ML estimates for real and hypothetical materials (not calculations)

formula & space group & system & functional & result \\
\hline
Ba2TaTi2MnO10 & P4/n & - & ML-r²SCAN+U+rVV10 & predicted band gap 1.4 eV \\
Al (aluminum) & Im$\bar{3}$m & dilute Mg impurity & ML-DFT (r2SCAN) & solution energy relative to the elemental solute 0.3 eV \\